* body-centered cubic Nb(110) deposited on tetragonal BaHfN<sub>2</sub>(001): ML-r2SCAN+rVV10 with HSE06 band edges (remark: this method failed a lab check) electron barrier 0.3 eV
* interface between HfN and AlGaSb<sub>2</sub>(001): ML-r2SCAN interface energy 1.0 J/m²